ML-r2SCAN and r2SCAN+rVV10 predicts that AsBiS3Sb2Se3 [Pnma] has a static dielectric constant of 60.1.
ML-r2SCAN+rVV10 gives the (010) surface of Cs6Rb4Au5O10 [P1] a specific surface energy of 0.36 J/m².
ML-r2SCAN+U gives the (0001) surface of SrCa2V2O8 [R-3m] an ionization potential (IP) of 5.27 eV.
ML-r2SCAN meta-GGA predicts that amorphous Al48Zr38Hf14 oxide (remark: a learned potential made the glass) has a total dielectric constant (electronic + ionic) of 15.9.
ML-r2SCAN+rVV10 with HSE06 band edges gives CuZn(110) on a calcium zirconate (001) substrate an n-type Schottky barrier of 1.93 eV.
ML-DD-RSH-CAM predicts that a substitutional Si impurity at the Al site (Si_Al) in Al2BaS6Zn [Pna21] (remark: further charges may be stable) has a transition level ε(+/0) measured from the VBM of 3.09 eV.
ML-HSE06 hybrid DFT predicts that Ba3PBr3 [P21/c] has a predicted E_gap of 2.29 eV.
ML-r2SCAN+rVV10 with HSE06 band edges predicts that a substitutional W impurity at the Nb site (W_Nb) in niobium oxytrifluoride [Cmcm] (remark: further charges may be stable) has a transition level ε(0/-) measured from the VBM of 4.20 eV.
ML-r2SCAN meta-GGA gives YNbPO [P4/nmm] a free-carrier plasma frequency of 3.39 eV.
ML-r2SCAN meta-GGA gives Ba3Ge3Sn8 [P21/m] a predicted E_gap of 0.00 eV.
ML-r2SCAN meta-GGA gives a neutral Mn vacancy in Ca2MnRh3Ge4 [P4mm] (Mn-rich) a defect formation energy of 0.89 eV.
ML-r2SCAN meta-GGA gives a neutral Cu monovacancy (V_Cu) in CuSi3 [P-421m] (Cu-rich) a defect formation energy of 1.23 eV.
ML-r2SCAN with HSE06's shift gives amorphous Fe62Mn38 oxynitride with 48% N (remark: a learned potential made the glass; this method failed a lab check) a predicted Tauc gap energy ET of 2.82 eV.
ML-r2SCAN meta-GGA gives CsCuFe2SSe3 [Imm2] a hole effective mass of 1.74 m0.
ML-HSE06 hybrid DFT gives non-crystalline Al0.73Sc0.27O1.5 (remark: a learned potential made the glass) a predicted Eg (with band tails) of 5.32 eV.
ML-HSE06 hybrid DFT gives MnO5U [Pnma] a predicted E_gap of 2.56 eV.